Task: estimate the ML-r2SCAN+rVV10 result for ScGe(010) (Cmcm) grown on La(0001) (P6_3/mmc).
Answer: work function of ScGe minus that of La -0.36 eV

Q: What does ML-r2SCAN+rVV10 give for Im-3m Nb(110) on P-6m2 WN(10-10)?
A: The work function of Nb minus that of WN is -0.39 eV.

Task: estimate the ML-r2SCAN+rVV10 result for Ni3Sn4(20-1) (C2/m) grown on Pt(110) (Fm-3m).
Answer: work function of Ni3Sn4 minus that of Pt -1.03 eV

Q: What does ML-r2SCAN+rVV10 give for W(110) (Im-3m) grown on BaPd(010) (Cmcm)?
A: The work function of W minus that of BaPd is 2.81 eV.

Q: What does ML-r2SCAN+rVV10 give for Ir4Si5(100) (P2_1/m) grown on TaN(100) (Fm-3m)?
A: The work function of Ir4Si5 minus that of TaN is 1.58 eV.

Q: What does ML-r2SCAN+rVV10 give for Ru(10-10) (P6_3/mmc) grown on FeCo(110) (Pm-3m)?
A: The work function of Ru minus that of FeCo is -0.17 eV.

Q: What does ML-r2SCAN+rVV10 give for Fe2B(101) (I4/mcm) grown on TaN(10-10) (P-62m), fit 2?
A: The work function of Fe2B minus that of TaN is 0.29 eV.

Q: What does ML-r2SCAN+rVV10 give for I4/mcm Mo5Si3(101) on Pm-3n Nb3Te(111)?
A: The work function of Mo5Si3 minus that of Nb3Te is 0.84 eV.